Al3H2KO6 (R-3m)
functional: ML-DFT-HSE06
estimated band-gap energy: 7.1 eV